# Estimates from a network trained on simulations for real and hypothetical materials (not calculations)

Task: estimate the ML-HSE06 + spin-orbit coupling result for the GaSb₀.₂₅As₀.₇₅–AlP heterointerface grown on In₀.₀₆₂₅Al₀.₉₃₇₅As₀.₈₇₅Sb₀.₁₂₅(001) (remark: this method failed a lab check).
Answer: conduction band offset E_c(AlP) − E_c(GaAs₀.₇₅Sb₀.₂₅) -0.3 eV

Q: What does ML-HSE06 + spin-orbit coupling give for the In₀.₁₈₇₅Ga₀.₈₁₂₅As₀.₅₆₂₅P₀.₄₃₇₅–In₀.₃₇₅Al₀.₀₆₂₅Ga₀.₅₆₂₅As₀.₆₂₅P₀.₃₇₅ heterointerface grown on Zn₀.₆₂₅Cd₀.₃₇₅Se(001) (remark: this method failed a lab check)?
A: The conduction band offset E_c(In₀.₃₇₅Al₀.₀₆₂₅Ga₀.₅₆₂₅As₀.₆₂₅P₀.₃₇₅) − E_c(In₀.₁₈₇₅Ga₀.₈₁₂₅As₀.₅₆₂₅P₀.₄₃₇₅) is -0.1 eV.

Q: What does ML-HSE06 + spin-orbit coupling give for the GaAs–GaP₀.₅₆₂₅As₀.₄₃₇₅ heterointerface grown on GaP(001) (remark: this method failed a lab check)?
A: The conduction band offset E_c(GaAs₀.₄₃₇₅P₀.₅₆₂₅) − E_c(GaAs) is 0.1 eV.

Task: estimate the ML-HSE06 + spin-orbit coupling result for the MgTe–Zn₀.₅Cd₀.₃₁₂₅Mg₀.₁₈₇₅Te heterointerface grown on CdTe(001) (remark: this method failed a lab check).
Answer: conduction band offset E_c(Zn₀.₅Cd₀.₃₁₂₅Mg₀.₁₈₇₅Te) − E_c(MgTe) -0.7 eV

Task: estimate the ML-HSE06 + spin-orbit coupling result for the Ga₀.₇₅Al₀.₂₅P–Al₀.₈₁₂₅In₀.₁₈₇₅P heterointerface grown on AlAs(001) (remark: this method failed a lab check).
Answer: conduction band offset E_c(In₀.₁₈₇₅Al₀.₈₁₂₅P) − E_c(Al₀.₂₅Ga₀.₇₅P) -0.1 eV

Q: What does ML-HSE06 + spin-orbit coupling give for the GaSb–AlSb₀.₅₆₂₅As₀.₄₃₇₅ heterointerface grown on InAs₀.₆₈₇₅Sb₀.₃₁₂₅(001) (remark: this method failed a lab check)?
A: The conduction band offset E_c(AlAs₀.₄₃₇₅Sb₀.₅₆₂₅) − E_c(GaSb) is 0.2 eV.

Q: What does ML-HSE06 + spin-orbit coupling give for the Ge₀.₂₅Si₀.₇₅–Si heterointerface grown on Ge(110) (remark: this method failed a lab check)?
A: The conduction band offset E_c(Si) − E_c(Si₀.₇₅Ge₀.₂₅) is -0.1 eV.

Q: What does ML-HSE06 + spin-orbit coupling give for the Ga₀.₄₃₇₅In₀.₅₆₂₅As–In₀.₀₆₂₅Al₀.₁₈₇₅Ga₀.₇₅As heterointerface grown on In₀.₂₅Ga₀.₇₅As(001) (remark: this method failed a lab check)?
A: The conduction band offset E_c(In₀.₀₆₂₅Al₀.₁₈₇₅Ga₀.₇₅As) − E_c(In₀.₅₆₂₅Ga₀.₄₃₇₅As) is 0.4 eV.

Q: What does ML-HSE06 + spin-orbit coupling give for the In₀.₁₂₅Ga₀.₈₇₅As₀.₀₆₂₅P₀.₉₃₇₅–ZnTe₀.₂₅Se₀.₇₅ heterointerface grown on GaAs(110) (remark: this method failed a lab check)?
A: The conduction band offset E_c(ZnSe₀.₇₅Te₀.₂₅) − E_c(In₀.₁₂₅Ga₀.₈₇₅As₀.₀₆₂₅P₀.₉₃₇₅) is 0.0 eV.

Task: estimate the ML-HSE06 + spin-orbit coupling result for the In₀.₇₅Ga₀.₂₅As₀.₉₃₇₅Sb₀.₀₆₂₅–GaP₀.₃₇₅As₀.₆₂₅ heterointerface grown on InP(001) (remark: this method failed a lab check).
Answer: conduction band offset E_c(GaAs₀.₆₂₅P₀.₃₇₅) − E_c(In₀.₇₅Ga₀.₂₅As₀.₉₃₇₅Sb₀.₀₆₂₅) 0.5 eV

Task: estimate the ML-HSE06 + spin-orbit coupling result for GaAs0.5Sb0.5/Hg0.3125Zn0.625Mg0.0625S on GaAs(001) (remark: this method failed a lab check).
Answer: conduction band offset E_c(Hg₀.₃₁₂₅Zn₀.₆₂₅Mg₀.₀₆₂₅S) − E_c(GaAs₀.₅Sb₀.₅) -0.5 eV

Q: What does ML-HSE06 + spin-orbit coupling give for the In₀.₈₁₂₅Al₀.₁₂₅Ga₀.₀₆₂₅As–MgTe₀.₃₁₂₅Se₀.₆₈₇₅ heterointerface grown on GaSb(110) (remark: this method failed a lab check)?
A: The conduction band offset E_c(MgSe₀.₆₈₇₅Te₀.₃₁₂₅) − E_c(In₀.₈₁₂₅Al₀.₁₂₅Ga₀.₀₆₂₅As) is 1.3 eV.